These calculated values have been blurred a little, so none is exact

Formula & Case & Functional & Transition level below conduction band (+1/0) [eV] \\
\hline
4H-SiC & Cl_C–Ga_Si & approximate hybrid DFT (HSE06) & 0.4 \\